ML-HSE06 predicts that Cu3Ag2H9C6SeO6 (#2) has a predicted band gap of 2.97 eV.
ML-r2SCAN predicts that NiBi on amorphous ZrO2 with 4.5 O/nm² between them (remark: a learned potential made the glass) has a unrelaxed work of separation of 1.64 J/m².
ML-r2SCAN gives AgTaTeO6 (#33) a mean electron mass of 0.59 electron masses.
ML-RPBE gives the (112) surface of Mg29Ti6BiN4 (P2/m) an adsorption energy of H by RPBE of -0.48 eV.
ML-r2SCAN gives the neutral O vacancy in CaYMgAsO6 (#131) (O-rich conditions) a defect formation energy of 4.11 eV.
ML-r2SCAN+U+rVV10 predicts that CoF2·2H2O (#2) has a predicted band gap of 3.89 eV.
ML-r2SCAN+rVV10 gives LaRu2(110) (Fd-3m)/CsS(010) (Immm) (remark: this method failed a lab check) a work of separation of 1.66 J/m².
ML-PBEsol predicts that LaIr3B2 (#191) has a resistivity at 300 K of 47 μΩ cm.
ML-r2SCAN predicts that Ti2Zn3In12Ga3 (#2) has a plasma frequency of 3.65 eV.
ML-HSE06 + spin-orbit coupling predicts that the AlxGa1−xSb (x = 0.8125)–InxGa1−xAs (x = 0.5625) heterointerface, (001) orientation, at the in-plane lattice constant of InP (remark: this method failed a lab check) has an electron barrier from the first layer into the second of -0.89 eV.
ML-r2SCAN gives Cd in hcp Co at 800 K a free energy of segregation to grain boundaries of -0.58 eV.
ML-HSE06 gives ordered Hf0.875Zr0.125O2 (#111) an electronic permittivity of 4.44.